Estimated by a model fitted to DFT

{"compound": "4H-SiC", "system": "nearest-neighbor pair of a copper atom at an interstitial site and chlorine replacing a carbon atom", "method": "ML-predicted HSE06", "binding energy associated with Cl_C(+1) + Cu_i(+1) → Cl_C–Cu_i(+2) [eV]": 1.14}
{"compound": "α-Al2O3", "system": "lithium on the aluminum site paired with a Nb_Al substitution", "method": "ML-predicted HSE06", "fixed-charge binding energy (q = 0) [eV]": 2.17}